non-crystalline In0.65Hf0.35O1.675 / ML-r²SCAN+rVV10 (remark: a learned potential made the glass) / density (d): 7.81 g/cc
a-Ni0.81W0.12Cu0.07 / ML-r²SCAN (remark: a learned potential made the glass) / density (d): 10.91 g/cc